Neural-network predictions for known or invented materials (not calculations):

KMnInBr4 in Cc; ML-r2SCAN+U+rVV10 shifted to the HSE06 gap; birefringence (λ = 589 nm) 0.064
SrCeIClO2 in P2_1/m, No. 11; ML-r2SCAN+rVV10 shifted to the HSE06 gap; birefringence (λ = 589 nm) 0.47
Cd2SnAs4 in Pnma; ML-r2SCAN+rVV10 shifted to the HSE06 gap; birefringence (λ = 589 nm) 0.52
Tl4TiO4 in I-42d; ML-r2SCAN shifted to the HSE06 gap; birefringence (λ = 589 nm) 0.058
Cs2InAg2N25 in C2/c, No. 15; ML-r2SCAN shifted to the HSE06 gap; birefringence (λ = 589 nm) 0.44
SrCrO4 in Cmcm, No. 63; ML-r2SCAN shifted to the HSE06 gap; birefringence (λ = 589 nm) 0.077
RaMoO4 in Pnma, No. 62; ML-r2SCAN shifted to the HSE06 gap; birefringence (λ = 589 nm) 0.026
SrPbCoO4 in I4mm, No. 107; ML-r2SCAN+U shifted to the HSE06 gap; birefringence (λ = 589 nm) 0.228
SrMn2O4 in P-1, No. 2; ML-r2SCAN+U shifted to the HSE06 gap; birefringence (λ = 589 nm) 0.27
YSCl in Pmmn, No. 59; ML-r2SCAN+rVV10 shifted to the HSE06 gap; birefringence (λ = 589 nm) 0.198
NiCo2I6Br2 in P-3, No. 147; ML-r2SCAN+U+rVV10 shifted to the HSE06 gap; birefringence (λ = 589 nm) 0.48
TlH2Br3 in C2/c; ML-r2SCAN shifted to the HSE06 gap; birefringence (λ = 589 nm) 0.25